ML estimates for real and hypothetical materials.

We ran ML-r2SCAN meta-GGA on O6Pt2Zr (space group Pnn2, #34) and found that its mean lattice thermal conductivity with one isotope of each element at 300 K by the Boltzmann equation in r2SCAN is 23.0 W/(m K).

We ran ML-r²SCAN+rVV10 on CaS4Y2 (space group I-4m2, #119) (T/K = 300) and found that its isotopically pure lattice thermal conductivity is 3.3 W/(m K).